According to ML-r2SCAN+rVV10, orthorhombic MgBiAs₃Pb₃Se₈ [#63] has an estimated band-gap energy of 0.39 eV.

According to ML-r2SCAN+U, triclinic sodium cobalt oxide Na₂Co₅O₁₀ [#2] has an estimated band-gap energy of 1.39 eV.

According to ML-DFT (PBEsol), tetragonal scandium cobalt germanide ScCo₂Ge₂ [#139] has an estimated band-gap energy of 0.00 eV.

According to ML-r2SCAN meta-GGA, monoclinic sodium lithium magnesium telluride NaLi₅MgTe₄ [#15] has an estimated band-gap energy of 3.06 eV.